Learned estimates of DFT results for real and hypothetical materials:

We ran ML-r2SCAN on Ba₂N₄SnZr₃ (P4̄m2) and found that its energy of cohesion is 5.75 eV per atom. We ran ML-r2SCAN on Au₁₈Ag₁₂Cu₃Zn₂Pd (P3̄m1) and found that its energy of cohesion is 3.28 eV per atom.